Estimates for ideal, clean interfaces

Crystal & Method & Remark & Result \\
\hline
monoclinic HZO(001) [ferroelectric hafnia (100)]/cubic barium selenide (100) & ML-estimated r2SCAN+rVV10 & - & work of interfacial separation 0.7 J m-2 \\
calcium(001)/lithium fluoride (001) (rock salt type) interface & ML-estimated r2SCAN+rVV10 & this method failed a lab check: a work of adhesion's change between two substrates & work of separation (WoS) 0.3 J m-2 \\
rhombohedral Pt$_2$Te$_3$(0001)/rhombohedral boron subarsenide (0001) & ML-estimated r2SCAN+rVV10 & this method failed a lab check: work of separation & work of interfacial separation 1.3 J m-2 \\
trigonal dititanium oxide (0001)/WC-type zirconium monotelluride (11$\bar{2}$0) & ML-estimated r2SCAN+rVV10 & - & work of interfacial separation 2.8 J m-2 \\
rock-salt thorium monophosphide (100)/cubic iron(100) & ML-estimated r2SCAN+rVV10 & - & work of interfacial separation 3.6 J m-2 \\
hafnium(0001)/C-terminated Ti$_3$AlC(001) (antiperovskite type) interface & ML-estimated r2SCAN+rVV10 & this method has passed no lab check, and failed one on pairs that react & work of separation (WoS) 3.7 J m-2 \\
cubic holmium monotelluride (100)/NaCl-type terbium monotelluride (100) & ML-estimated r2SCAN+rVV10 & - & work of interfacial separation 1.1 J m-2 \\
tetragonal Mn$_2$Au(001)/orthorhombic antiperovskite Ba$_3$GeO(010) & ML-estimated r2SCAN+rVV10 & this method failed a lab check: work of separation & work of interfacial separation 1.1 J m-2 \\
γ′-Cu$_3$Al(100)/cubic Laves phase YNi$_2$(111) & ML-estimated r2SCAN+rVV10 & - & work of interfacial separation 3.2 J m-2 \\
P63/mmc Ru(0001) on R-3m RbTbSe2(10-14) & ML-estimated r2SCAN+rVV10 & this method failed a lab check: work of separation & work of interfacial separation 1.5 J m-2 \\
monoclinic Ni$_3$Sn$_4$(001)/cubic YNiBi(100) & ML-estimated r2SCAN+rVV10 & this method failed a lab check: work of separation & work of interfacial separation 2 J m-2 \\
I-42m Zr3GeO8(001) on P4/nmm BaHBr(001) & ML-estimated r2SCAN+rVV10 & - & work of interfacial separation 0.4 J m-2 \\
tetragonal terbium oxytelluride (101)/rhombohedral calcium uranate (01$\bar{1}$2) & ML-estimated r2SCAN+rVV10 & - & work of interfacial separation 1.2 J m-2 \\
fcc copper(111)/rhombohedral yttrium iodide (0001) & ML-estimated r2SCAN+rVV10 & this method failed a lab check: work of separation & work of interfacial separation 0.4 J m-2 \\
hexagonal chromium aluminum carbide (0001)/cubic LaRu$_2$(111) & ML-estimated r2SCAN+rVV10 & - & work of interfacial separation 3.1 J m-2 \\
Im-3m W(110) on Pnma Pt2Ge3(201) & ML-estimated r2SCAN+rVV10 & - & work of interfacial separation 3.9 J m-2 \\
I41/a CaWO4(001) on Immm LiC(101) & ML-estimated r2SCAN+rVV10 & - & work of interfacial separation 0.6 J m-2 \\
tetragonal barium tungstate (101)/orthorhombic K$_2$PtS$_2$(001) & ML-estimated r2SCAN+rVV10 & - & work of interfacial separation 0.7 J m-2 \\
Fd-3m YRh2(111) on Fd-3m LaRh2(111) & ML-estimated r2SCAN+rVV10 & - & work of interfacial separation 4.1 J m-2 \\
tetragonal Ti$_3$Ge(101)/tetragonal niobium phosphide (101) & ML-estimated r2SCAN+rVV10 & - & work of interfacial separation 3.9 J m-2 \\
P63/mmc Zr2InN(0001) on Im-3m Mo(111) & ML-estimated r2SCAN+rVV10 & - & work of interfacial separation 3.9 J m-2 \\
fcc platinum(100)/AlB2-type ThNi$_2$(10$\bar{1}$0) & ML-estimated r2SCAN+rVV10 & - & work of interfacial separation 5.6 J m-2 \\
cubic LuPd(100)/cubic nickel monoaluminide (110) & ML-estimated r2SCAN+rVV10 & - & work of interfacial separation 3.1 J m-2 \\
cubic gallium phosphide (110)/orthorhombic strontium bismuth tantalate (100) & ML-estimated r2SCAN+rVV10 & - & work of interfacial separation 0.9 J m-2 \\